Surrogate-model predictions

{"formula": "4H-silicon carbide", "sg": "P6_3mc, no. 186", "case": "vanadium substituting for C neighboring Sc substituting for Si", "xc": "surrogate HSE06", "binding energy (positive if they attract) (Sc_Si(-1) + vanadium_C(+1) → Sc_Si–vanadium_C(0)) [eV]": 1.02}
{"formula": "monoclinic ZrO2", "sg": "P21/c", "case": "Al on Zr's site next to W on Zr's site", "xc": "ML-estimated HSE06", "binding energy, neutral complex from neutral partners [eV]": 3}
{"formula": "wurtzite GaN", "sg": "P63mc", "case": "interstitial Na atom in the first coordination shell of one Sc atom in place of a host Ga atom", "xc": "ML-estimated HSE06", "binding energy of the neutral pair [eV]": 0.11}
{"formula": "monoclinic HfO2", "case": "Ta_Hf substitution paired with interstitial Co", "xc": "ML-predicted HSE06", "binding energy (positive if they attract) (Ta_Hf(0) + Co_i(-1) → Ta_Hf–Co_i(-1)) [eV]": 0.55}
{"formula": "alpha-Al2O3", "case": "single Ag atom replacing Al adjacent to an extra O atom between lattice sites", "xc": "ML-HSE06", "binding energy (attraction positive) for Ag_Al(-2) + O_i(-2) → Ag_Al–O_i(-4) [eV]": -0.69}
{"formula": "silicon", "case": "Au on Si's site next to interstitial Co", "xc": "ML-HSE06", "binding energy of the pair in charge state 0 [eV]": 1.04}